Neural-network predictions (not calculations).

When Nb1 O8 Ti3 [P2/m] is calculated with ML-r²SCAN+U, the average linear thermal expansion coefficient at 300 K is 7.7 ×10⁻⁶ K⁻¹.